Estimated by a model fitted to DFT

| Compound | Space group | Case | Theory | Remark | Result |
|---|---|---|---|---|---|
| monoclinic HfO2 | - | Cd_Hf-S_O pair | ML-predicted HSE06 | - | energy gain upon Cd_Hf(-2) + S_O(0) → Cd_Hf–S_O(-2) 0.81 eV |
| 4H-SiC | - | O interstitial beside Cd substituting for C | estimated HSE06 | - | reaction energy gain for Cd_C(-1) + O_i(0) → Cd_C–O_i(-1) 1 eV |
| BeO | P63mc | vanadium migration by the interstitial mechanism, wurtzite, charge +2 | ML-predicted r²SCAN | - | migration barrier 2.09 eV |
| α-Al2O3 | - | interstitial Ni directly beside the Sr_Al substitutional defect | ML-estimated HSE06 | shallow levels aren't counted | position of the 0/-1 level above the VBM 4.82 eV |
| ZrO2 | - | Ni on Zr moving with a neighbouring V_Zr carrying total charge -2, monoclinic | estimated r2SCAN | - | activation energy for migration 2.93 eV |
| ZB GaAs | - | Cl occupying one As site immediately neighbouring Mg at a site normally held by Ga | ML-estimated HSE06 | - | complex binding energy for total charge -1 0.76 eV |
| GaSb | - | Li_Ga + V_Ga complex in the +1 charge state, zinc-blende | ML-r2SCAN | - | migration barrier 1.31 eV |
| ZB InP | - | F_P-Na_i pair | ML-predicted HSE06 | shallow levels aren't counted | transition level above valence band (+1/0) 1.31 eV |
| cubic Sc2O3 | - | nearest-neighbor pair of zinc substituting for scandium and indium substituting for scandium | ML-estimated HSE06 | - | binding energy in the neutral charge state 0.11 eV |
| GaP | F-43m | -2 state of S in interstitial configuration, zinc-blende | ML-predicted r2SCAN | - | energy barrier for diffusion (excluding formation) 1.18 eV |
| rock-salt MgO | - | complex of B replacing a Mg atom and Fe substituting for Mg | ML-predicted HSE06 | shallow levels aren't counted | 0/-1 level, VBM-referenced 5.57 eV |
| ZnTe | F-43m | Cu_Zn-Ga_Te complex | ML-estimated HSE06 | - | pair binding energy (Cu_Zn(0) + Ga_Te(+1) + h⁺ → Cu_Zn–Ga_Te(+2)) 0.93 eV |
| La2O3 | P-3m1 | migration of interstitial lutetium, hexagonal, charge +3 | surrogate r2SCAN | - | migration barrier 1.59 eV |
| diamond cubic Si | Fd-3m | complex of arsenic in place of one silicon atom and boron at a silicon site | estimated HSE06 | - | binding energy associated with As_Si(+1) + B_Si(-1) → As_Si–B_Si(0) 0.37 eV |
| HfZrO4 | Pc | Mn at an interstitial site next to an extra Na atom between lattice sites, an ordered alloy | estimated HSE06 | shallow levels aren't counted | transition level above valence band (+3/+2) 2.57 eV |
| α-quartz SiO2 | - | one Hf atom in place of a host Si atom as a nearest neighbour of the Cr interstitial | ML-estimated HSE06 | - | stabilization energy of the pair in Hf_Si(0) + Cr_i(-1) → Hf_Si–Cr_i(-1) 0.97 eV |
| rutile SnO2 | - | single Be atom replacing Sn in the first coordination shell of substitutional In on the Sn site | estimated HSE06 | - | charge-neutral pair binding energy 1.07 eV |
| zinc-blende ZnSe | - | empty Se lattice site directly beside Ga at a site normally held by Zn | ML-estimated HSE06 | - | binding energy (positive if they attract) (Ga_Zn(+1) + v_Se(+2) → Ga_Zn–v_Se(+3)) -0.76 eV |
| Y3Al5O12 | Ia-3d | +6 state of interstitial Mo atoms, garnet | surrogate HSE06 | - | energy barrier for diffusion (excluding formation) 1.88 eV |
| GeO₂ | P4₂/mnm, no. 136 | interstitial vanadium diffusion, rutile, doubly positive | estimated r²SCAN | - | migration barrier 1.18 eV |
| CdTe | - | N interstitial carrying total charge -3, zinc-blende | estimated HSE06 | - | migration enthalpy 1.31 eV |
| ZrN | - | B_Zr bound to a nearest-neighbour Zr vacancy, rock-salt | ML-estimated r2SCAN | - | kinetic barrier to long-range diffusion 3.22 eV |
| wurtzite AlN | - | substitutional Mo on the Al site in the first coordination shell of the As-on-N substitution | surrogate HSE06 | shallow levels aren't counted | transition level above valence band (+1/0) 3.4 eV |
| B4 ZnO | - | Nb_Zn-Sn_Zn pair | estimated HSE06 | shallow levels aren't counted | transition level above valence band (+5/+4) 0.93 eV |
| wurtzite GaN | - | Nb at a site normally held by Ga and the H_i defect on neighbouring sites | estimated HSE06 | - | binding energy of the pair in charge state +1 1.06 eV |
| bixbyite In2O3 | - | complex of As replacing an O atom and Y in place of one In atom | ML-predicted HSE06 | - | fixed-charge binding energy for As_O(-1) + Y_In(0) → As_O–Y_In(-1) -0.29 eV |
| bulk 2H-WS2 | - | O_S-F_i pair | surrogate HSE06 | - | binding energy at E_F = mid-gap 0.29 eV |
| SiGe, ordered as zinc blende (the real alloy is random) | - | complex of the In-on-Ge substitution and substitutional N on the Ge site at nearest-neighbour separation | estimated HSE06 | - | binding energy of the neutral pair 1.1 eV |
| germanium | - | one Zn atom in place of a host Ge atom with substitutional Ga on the Ge site as its nearest neighbour | surrogate HSE06 | - | Fermi-level-dependent binding energy at the conduction band's bottom -0.88 eV |
| rhombohedral LaAlO3 | - | 1NN complex of Sb occupying one Al site with Y occupying one Al site | estimated HSE06 | - | neutral complex dissociation energy 0.11 eV |
| bixbyite Y2O3 | - | complex of Al in place of one Y atom and a Cl atom occupying an O site | ML-estimated HSE06 | - | binding energy of the -1 complex 1.26 eV |
| CuAu-I ordered InGaAs2 | - | La_In-Mg_Ga pair, an ordered alloy | ML-HSE06 | - | stabilization energy of the pair in La_In(0) + Mg_Ga(-1) → La_In–Mg_Ga(-1) -0.05 eV |